Q: What does ML-r2SCAN+rVV10 give for monolayer PtS2 on Sn(100)?
A: The unrelaxed work of separation W<sub>sep</sub> is 0.49 J m-2.

Task: estimate the ML-r2SCAN+rVV10 result for monolayer MoSSe (Se side down) on RhTe2.
Answer: unrelaxed work of separation W<sub>sep</sub> 0.32 J m-2

Task: estimate the ML-r2SCAN+rVV10 result for 1L PtTe<sub>2</sub>/ZrSiSe.
Answer: unrelaxed work of separation W<sub>sep</sub> 0.32 J m-2

Task: estimate the ML-r2SCAN+rVV10 result for 1L GaS/Pd (100).
Answer: unrelaxed work of separation W<sub>sep</sub> 1.33 J m-2